The numbers that follow are not calculations or measurements: all are machine-learned estimates of what the specified method would give. Some random noise has been added.

The predicted pair binding energy (energy of the isolated neutral defects minus that of the neutral pair) for LaAlO3 (R-3c) with one N atom in an interstitial position sitting right next to C at a site normally held by La, using surrogate HSE06, is 6.3 eV.
In surrogate HSE06, the neutral complex binding energy associated with the Ca vacancy in the first coordination shell of the Zr-on-Ca substitution in fluorite CaF2 is 7.04 eV.
Turning to a pair of adjacent defects in zinc-blende ZnSe comprising interstitial S and the P_Se substitutional defect, the surrogate HSE06 pairing energy (isolated neutral defects minus neutral pair, positive if bound) amounts to 1.4 eV.
Turning to the first-neighbour pair formed by the Li_Zn substitutional defect and interstitial Al in ZnS, the surrogate HSE06 binding energy (cost of moving the two defects far apart, all species neutral) amounts to 4.58 eV.
